Calculated results with some random noise added

Task: estimate the approximate HSE06 result for the nearest-neighbour configuration of a single C atom replacing O and W substituting for Hf in Hf0.5Zr0.5O2 in hafnia's polar orthorhombic form, with Hf and Zr in alternate (001) planes.
Answer: energy gain upon C_O(-2) + W_Hf(+2) → C_O–W_Hf(0) 3.18 eV

Task: estimate the approximate HSE06 result for the O_P-H_i pair in zinc-blende InP [F-43m].
Answer: binding energy (positive if they attract) (Fermi level at mid-gap) 1.02 eV

Task: estimate the approximate HSE06 result for B replacing a C atom next to B in place of one C atom in diamond.
Answer: complex binding energy, B_C(-1) + B_C(-1) + h⁺ → B_C–B_C(-1) 0.09 eV

Task: estimate the approximate HSE06 result for Al substituting for Sn immediately neighbouring Nb on the Sn sublattice in rutile SnO2.
Answer: binding energy of the complex formed via Al_Sn(0) + Nb_Sn(+1) → Al_Sn–Nb_Sn(+1) 0.13 eV